Surrogate-model predictions

ML-estimated HSE06 hybrid DFT predicts that the complex formed by substitutional lutetium on the hafnium site and a vacancy on the hafnium sublattice in o-HfO2 (Pca2_1) (remark: shallow levels aren't counted) has an E_CBM - E(1-/2-) of 4.21 eV.